Machine-learning estimates for possibly hypothetical materials (not simulated directly)

We ran ML-r²SCAN+U on the (112) surface of CrCO<sub>4</sub> in Cmcm and found that its ionization potential is 7.2 eV. We ran ML-r²SCAN+rVV10 on Cs<sub>3</sub>RbAg<sub>2</sub>As<sub>2</sub> in Pm and found that its mean electron effective mass is 0.4 electron masses. We ran an ML model of the study of adsorption in HSE06 (starting from r²SCAN's structures) on the (001) surface of Mg<sub>4</sub>BeO<sub>5</sub> in I4/m and found that its adsorption energy of H by HSE06 is 1.7 eV. When cubic CaO(100) with a tetragonal Ca<sub>2</sub>ZnN<sub>2</sub>(001) overlayer is calculated with ML-r²SCAN+rVV10 with HSE06 band edges, the valence offset (film less substrate) is 2.3 eV. We ran ML-r²SCAN+rVV10 on the Sb<sub>2</sub>Se<sub>2</sub>S bilayer (remark: this method failed a lab check) and found that its work of separation is 0.30 J/m². When the (112) surface of Cs<sub>3</sub>In<sub>4</sub>Bi<sub>4</sub> in Immm is calculated with ML-r²SCAN+rVV10, the surface energy is 0.3 J/m². When the (01-18) surface of LuB in R-3m is calculated with ML-r²SCAN, the work function is 3.0 eV. When the point defect Sc_Ba in B2BaMgO5 in C2, monoclinic is calculated with an ML model of the study of a defect (r²SCAN, against HSE06's band edges) (remark: further charges may be stable), the defect's formation energy in mid-gap, under the growth that favours it is 1.3 eV. We ran ML-r²SCAN on CaTh<sub>2</sub>RhC<sub>4</sub> in C2/m and found that its estimated band gap is 0.0 eV. We ran ML-r²SCAN+rVV10 with HSE06 band edges on monoclinic LuTaO<sub>4</sub>(010) with a monoclinic HfS<sub>3</sub>(001) overlayer and found that its valence offset (film less substrate) is 2.0 eV. We ran ML-PBEsol on the (001) surface of ZrSi in Pnma and found that its work function is 3.6 eV. We ran ML-r²SCAN+U+rVV10 on the (22-1) surface of Mo6AsCl17 in C2 (from the bulk band edges) and found that its ionization potential is 6.8 eV. We ran ML-r²SCAN with HSE06 band edges on the point defect V<sub>Se</sub> in NiMnSe<sub>2</sub> in P-3m1 (remark: further charges may be stable) and found that its transition level above valence band (0/-1) is 0.9 eV. When cubic InAs(110) on top of hexagonal GaS(0001) is calculated with ML-r²SCAN+rVV10 (remark: this method failed a lab check), the work of separation is 0.2 J/m². When Al(001)/B-ended AlB<sub>2</sub>(0001) is calculated with ML-r²SCAN+rVV10 (remark: this method failed a lab check), the work of separation is 2.6 J/m². When a dilute Sc dopant in Zn in P6<sub>3</sub>/mmc is calculated with ML-r²SCAN, the heat of solution from its element is -0.8 eV. We ran ML-r²SCAN on MoRh<sub>2</sub>Ir in Ama2 and found that its plasma frequency is 4.6 eV. When a dilute Ti dopant in Y in Im-3m is calculated with ML-r²SCAN, the heat of solution from its element is 0.8 eV. We ran ML-r²SCAN+rVV10 on Eu<sub>5</sub>Cd<sub>3</sub>Sn<sub>5</sub>Sb<sub>6</sub>As<sub>6</sub> in Pmm2 and found that its bulk modulus is 47 GPa. We ran ML-r²SCAN on HfRu on BAs(001) and found that its interface energy is 1.2 J/m². When Ca4BaO5 in C2/c is calculated with ML-HSE06, the estimated band gap is 4.4 eV. We ran ML-r²SCAN with HSE06's shift on amorphous Se<sub>0.48</sub>Al<sub>0.32</sub>P<sub>0.2</sub> (remark: a learned potential made the glass; this method failed a lab check) and found that its estimated Tauc gap is 2.4 eV. When HfMg<sub>2</sub>TaCr<sub>2</sub>Pt<sub>2</sub> in F-43m is calculated with ML-r²SCAN, the formation energy is -0.4 eV per atom. When the KNbO<sub>3</sub>/LaAl<sub>x</sub>Lu<sub>1−x</sub>O<sub>3</sub> (x = 0.5) heterojunction on LaAlO<sub>3</sub>(001) is calculated with an ML model of a dielectric-dependent hybrid+SOC (remark: this method failed a lab check), the electron barrier from the first layer into the second is 3.8 eV. We ran ML-HSE06+SOC on the In<sub>0.3125</sub>Ga<sub>0.6875</sub>As<sub>0.75</sub>Sb<sub>0.25</sub>/GaP heterojunction on GaAs(001) (remark: this method failed a lab check) and found that its hole barrier from the first layer into the second is 0.8 eV. We ran ML-r²SCAN on the (100) surface of Si<sub>5</sub>O<sub>6</sub> in P-4m2 (from the bulk band edges) and found that its ionization potential is 5.7 eV. When the (0001) surface of BaPaTaO6 in P312 (from the bulk band edges) is calculated with ML-r²SCAN, the ionization potential is 4.3 eV. We ran ML-r²SCAN+rVV10 on VRuSb in F-43m and found that its estimated band gap is 0.4 eV. We ran ML-r²SCAN on HgCuPtO4 in C2/m (remark: without LO-TO splitting) and found that its highest zone-center phonon frequency is 644 cm⁻¹. We ran ML-r²SCAN on Y4Mn3Mg3Al2 in C2/m and found that its bulk modulus is 56 GPa. When Sc3IrIn2AlGe2 in P1 is calculated with ML-r²SCAN, the shear modulus is 61 GPa. We ran ML-r²SCAN on Pr4Nd8C9 in I4/mmm and found that its shear modulus is 39 GPa.